Surrogate-model predictions

{"compound": "polar orthorhombic HfO2", "system": "Mo_Hf-H_i complex", "method": "estimated HSE06", "association energy for Mo_Hf(-2) + H_i(-1) → Mo_Hf–H_i(-3) [eV]": 0.21}